Surrogate-model predictions

Ru(0001) coating on NbO(110) by estimated r2SCAN+rVV10 (remark: this method has passed no lab check, and failed one on pairs that react) → reversible work per unit area to separate the interface into two free surfaces 3.71 J/m2
CuZn(110) coating on NiSi₂(111) by estimated r2SCAN+rVV10 (remark: this method has passed no lab check, and failed one on pairs that react) → reversible work per unit area to separate the interface into two free surfaces 2.46 J/m2
Pd(001) coating on NiSi(111) by estimated r2SCAN+rVV10 (remark: this method has passed no lab check, and failed one on pairs that react) → reversible work per unit area to separate the interface into two free surfaces 4.1 J/m2
ScPd₃(100)/AlInN₂(010) [wurtzite (10-10)] stack by estimated r2SCAN+rVV10 (remark: this method failed a lab check: work of separation) → work per unit area to separate the interface into two free surfaces 2.89 J/m2
LiGa(100)/TiN(100) stack by estimated r2SCAN+rVV10 → work per unit area to separate the interface into two free surfaces 1.55 J/m2
ZrTe(101̄1)/Mg₂PN₃(100) stack by estimated r2SCAN+rVV10 (remark: this method failed a lab check: work of separation) → work per unit area to separate the interface into two free surfaces 1.5 J/m2
V₃B₄(001)/YMg(100) stack by estimated r2SCAN+rVV10 → work per unit area to separate the interface into two free surfaces 2.72 J/m2
P63/mmc Zr3Al3C5(0001) on Pm-3m Ni3Ge(111) by estimated r2SCAN+rVV10 → work per unit area to separate the interface into two free surfaces 3.31 J/m2
P63/mmc Hf3Al3C5(0001) on Fm-3m MgO(100) by estimated r2SCAN+rVV10 (remark: this method failed a lab check: work of separation) → work per unit area to separate the interface into two free surfaces 1.15 J/m2
ThO₂(110)/Ca₃SnO(110) stack by estimated r2SCAN+rVV10 → work per unit area to separate the interface into two free surfaces 1.47 J/m2
TaTe₂(201̄)/Ti₃O(101̄1) stack by estimated r2SCAN+rVV10 → work per unit area to separate the interface into two free surfaces 1.96 J/m2
I4/mmm Pt2Si(100) on P63/mmc Ti2InN(0001) by estimated r2SCAN+rVV10 → work per unit area to separate the interface into two free surfaces 4.65 J/m2
CuAu₃(111)/ScNi₂(100) stack by estimated r2SCAN+rVV10 → work per unit area to separate the interface into two free surfaces 3.42 J/m2
TiN(001) coating on corundum-structured Al₂O₃(011̄2) by estimated r2SCAN+rVV10 (remark: this method failed a lab check: a work of adhesion's change between two substrates) → reversible work per unit area to separate the interface into two free surfaces 1.17 J/m2
Ru₇B₃(112̄0)/Ta(110) stack by estimated r2SCAN+rVV10 → work per unit area to separate the interface into two free surfaces 6.25 J/m2
Gd₃NbO₇(010)/AlGaN₂(100) [wurtzite (11-20)] stack by estimated r2SCAN+rVV10 → work per unit area to separate the interface into two free surfaces 1.53 J/m2